Estimated by a model fitted to DFT

## Ce(001) on a RuB₂(110) (ruthenium diboride structure) substrate
estimated r2SCAN+rVV10 results
remark: this method has passed no lab check, and failed one on pairs that react
ideal work of separation: 3.96 J/m2

## tetragonal MgF₂(100)/cubic SrSe(100) interface
estimated r2SCAN+rVV10 results
ideal work of separation: 0.67 J/m2

## Fm-3m Cu(100) on Cmcm Nb2B3(111)
estimated r2SCAN+rVV10 results
ideal work of separation: 3.31 J/m2

## monoclinic ZrTe₃(001)/cubic PbF₂(110) interface
estimated r2SCAN+rVV10 results
remark: this method failed a lab check: work of separation
ideal work of separation: 0.26 J/m2

## P-6m2 TaN(10-10) on P63/mmc Er(10-10)
estimated r2SCAN+rVV10 results
ideal work of separation: 3.55 J/m2

## cubic Nb₃Pt(110)/chalcopyrite CuInTe₂(110) interface
estimated r2SCAN+rVV10 results
remark: this method failed a lab check: work of separation
ideal work of separation: 2.62 J/m2

## cubic Ir(110)/monoclinic Nb₆C₅(110) interface
estimated r2SCAN+rVV10 results
ideal work of separation: 5 J/m2

## monoclinic MoO₂(100)/orthorhombic PtF₄(100) interface
estimated r2SCAN+rVV10 results
remark: this method failed a lab check: work of separation
ideal work of separation: 2.94 J/m2

## hexagonal NbB₂(101̄1)/rhombohedral RbLuO₂(0001) interface
estimated r2SCAN+rVV10 results
remark: this method failed a lab check: work of separation
ideal work of separation: 0.5 J/m2

## orthorhombic BaAg₂(011)/orthorhombic ScAlN₂(100) [wurtzite (11-20)] interface
estimated r2SCAN+rVV10 results
remark: this method failed a lab check: work of separation
ideal work of separation: 1.09 J/m2

## trigonal InSiTe₃(0001)/SiO₂(110) [I4̄2d] interface
estimated r2SCAN+rVV10 results
ideal work of separation: 0.56 J/m2

## tetragonal Mo₅Si₃(101)/trigonal SrMg₂Sb₂(0001) interface
estimated r2SCAN+rVV10 results
remark: this method failed a lab check: work of separation
ideal work of separation: 1.71 J/m2